Estimated by a model fitted to DFT

Within surrogate HSE06, As on O's site next to Ca on Hf's site in monoclinic HfO2 (space group P21/c) is found to have an association energy (energy released on pairing) for As_{O}^2+ + Ca_{Hf}^2- ⇌ (As_{O}-Ca_{Hf})^0 of 1.66 eV.
The La_{Y}–O_{Y} complex in C-type Y2O3 was studied in ML-predicted HSE06, where its association energy (energy released on pairing) for La_{Y}^0 + O_{Y}^0 ⇌ (La_{Y}-O_{Y})^0 equals 0.57 eV.